Machine-learning estimates, not calculations

Within ML-predicted r2SCAN+rVV10, a film of orthorhombic YGe₃(010) on hexagonal TaB₂(101̄2) is found to have a work of separation of 3.28 J m⁻².

Within ML-predicted r2SCAN+rVV10, Pm-3m YbIn(111) on P6422 TaSi2(10-11) is found to have a work of separation of 2.42 J m⁻².

Within ML-predicted r2SCAN+rVV10, Ta-terminated Ta₂N(101̄1) covered by Ru(0001) (remark: this method has passed no lab check, and failed one on pairs that react) is found to have a work of separation of 5.41 J m⁻².

Within ML-predicted r2SCAN+rVV10, a film of cubic BeTe(110) on orthorhombic RuAl₂(001) is found to have a work of separation of 1.14 J m⁻².